{"formula": "crystalline V3AuN4 in contact with amorphous ZrO2", "xc": "ML-r²SCAN", "remark": "a learned potential made the glass", "work of adhesion W_ad for rigid separation [J/m2]": 1.79}
{"formula": "amorphous Ge66Ga34 oxide", "xc": "ML-r2SCAN+rVV10", "remark": "a learned potential made the glass", "E [GPa]": 60}